compound; space group; case; functional; remark; result
Cu host with I solute at T = 400 K; -; -; ML-DFT-r2SCAN; -; free energy of segregation to grain boundaries -1.3 eV
RbCdP; P4/nmm; -; ML-r2SCAN+rVV10; -; bulk modulus 30 GPa
ordered Sn0.5Ge0.5O2; Cmmm; interstitial H; ML-DD-RSH-CAM; further charges may be stable; transition level above valence band (+1/0) 4.3 eV
PHS2(110) slab; Pna21; -; ML-DFT-r2SCAN; -; adsorption energy of H by r2SCAN 0.9 eV
Cs3Zn2InSiAgSe7(012) slab; P21212; -; an ML model of the study of adsorption in HSE06 (starting from r2SCAN's structures); -; adsorption energy of Cl by HSE06 -0.8 eV
Y5Zn2Bi; I4/mcm; -; ML-DFT-r2SCAN; -; mean linear thermal expansion at 300 K 13 ppm/K
ordered Cs0.5Rb0.5Al0.5In0.5Tl2F6; R-3m; -; ML-r2SCANh; -; formation energy -2.7 eV/atom
LaGa4Si3; P-3; -; ML-DFT-r2SCAN; -; formation energy -0.2 eV/atom
Li4ZnTeS2; P-1; -; ML-r2SCAN, quasi-harmonic to first order; -; mean linear thermal expansion at 300 K by r2SCAN 23 10⁻⁶/K
I-42d SiO2(001)/Pbcn Mo2C(010) interface; -; -; ML-r2SCAN+rVV10; this method failed a lab check; work of separation 2.8 J/m²
AlGaN2(0001)–PdZn interface; -; -; ML-DFT-r2SCAN; -; interface energy 1.6 J/m²
SiZrBON glass (27.2 at.% Si, 7.2 at.% Zr, 5.6 at.% B, 25.2 at.% O and 34.8 at.% N); -; -; ML-r2SCAN+rVV10; a learned potential made the glass; density 3.2 g/cm³
P31c Si3N4(10-10)/Fm-3m PbTe(110) interface, fit 2; -; -; ML-r2SCAN+rVV10; this method failed a lab check; work of separation 1.3 J/m²
AlAgAu3; R-3m; -; ML-DFT-r2SCAN; -; plasma frequency 6.6 eV
ZnCdS (Zn content 25%)–AlAs heterointerface (substrate: GaAs(001)); -; -; ML-HSE06+SOC; this method failed a lab check; hole barrier from the first layer into the second -1.0 eV
ZnO(000-1)–NiAs interface; -; -; ML-r2SCAN with HSE06 band edges; this method failed a lab check; electron barrier 0.5 eV
CdZnTe2(001)–VPd2 interface; -; -; ML-DFT-r2SCAN; -; interface energy 0.6 J/m²
triclinic magnesium pyrovanadate; -; -; ML-r2SCAN, without spin-orbit coupling, over all directions; -; electron effective mass 11 m_e
Ta3Ir12As2; P21/m; -; ML-DFT-r2SCAN; -; formation energy -0.5 eV/atom
Ni2PdCu; P4/mmm; -; ML-DFT-r2SCAN; -; formation energy 0.0 eV/atom
MgS/Al0.4375Ga0.5625As on ZnSe(001); -; -; ML-HSE06+SOC; this method failed a lab check; electron barrier from the first layer into the second -0.1 eV
Ta17SbN30; Amm2; -; ML-DFT-r2SCAN; -; electron effective mass 0.6 m_e
Zn0.5625Cd0.4375Se0.375Te0.625–In0.1875Al0.8125As0.6875Sb0.3125 heterointerface (substrate: In0.0625Ga0.9375As(001)); -; -; ML-HSE06+SOC; this method failed a lab check; hole barrier from the first layer into the second -0.1 eV
O-terminated diamond(001)–YPd3 interface; -; -; ML-r2SCAN with HSE06 band edges; this method failed a lab check; electron barrier 3.9 eV